These calculated values have been blurred a little, so none is exact

According to approximate HSE06, the N_O-V_O complex in monoclinic HfO2 has a transition level above valence band (-1/-2) of 5.15 eV.